Machine-learning estimates, not calculations

At the surrogate hybrid DFT (HSE06) level, the Al_Si-Bi_Si associate in c-Si shows an association energy (Al_Si (q = -1) + Bi_Si (q = +1) → (Al_Si-Bi_Si) (q = 0), positive means attraction) of 0.67 eV.

According to ML-predicted hybrid DFT (HSE06), the N_O-S_O associate in c-In2O3 has an association energy (N_O (q = +3) + S_O (q = +2) → (N_O-S_O) (q = +5), positive means attraction) of -0.35 eV.

According to estimated hybrid DFT (HSE06), Al on W's site next to F on Se's site in 2H-WSe2 [P63/mmc] has an association energy (Al_W (q = -2) + F_Se (q = +1) → (Al_W-F_Se) (q = -1), positive means attraction) of 1.86 eV.

At the estimated hybrid DFT (HSE06) level, Mo on Al's site next to S on O's site in alpha-Al2O3 [R-3c] shows an association energy (n-type limit, EF = Ec, positive means attraction) of 1 eV.

At the ML-hybrid DFT (HSE06) level, Al on Si's site next to Li on Si's site in Si2N2O [Cmc21] (remark: shallow levels aren't counted) shows an E_CBM - E(0/1−) of 5.2 eV.

According to surrogate hybrid DFT (HSE06), the Sr_Ga-Vac_Ga associate in ZB GaAs has an association energy (EF = Ev + Eg/2, positive means attraction) of 0.47 eV.

According to ML-hybrid DFT (HSE06), the Si_La-Sn_Al associate in rhombohedral LaAlO3 [R-3c] has an association energy (Si_La (q = -1) + Sn_Al (q = 0) → (Si_La-Sn_Al) (q = -1), positive means attraction) of 0.81 eV.

According to estimated hybrid DFT (HSE06), the S_O-H_i associate in hexagonal GeO2 has an association energy (S_O (q = 0) + H_i (q = +1) → (S_O-H_i) (q = +1), positive means attraction) of 0.22 eV.

At the surrogate hybrid DFT (HSE06) level, the Sc_Si-H_i associate in 4H-SiC shows an association energy (neutral defects, positive means attraction) of 3.55 eV.

At the ML-estimated hybrid DFT (HSE06) level, the K_Mo-Sc_Mo associate in molybdenite (MoS2) [P63/mmc] shows an association energy (EF = Ev + Eg/2, positive means attraction) of 0.58 eV.

At the surrogate hybrid DFT (HSE06) level, the Ti_Al-O_i associate in wurtzite AlN shows an association energy (Ti_Al (q = 0) + O_i (q = -2) → (Ti_Al-O_i) (q = -2), positive means attraction) of 0.77 eV.

According to surrogate DFT (r2SCAN), B migration by the interstitial mechanism in HfSiO4 [I41/amd] (zircon-type, charge +1) has a migration barrier of 0.86 eV.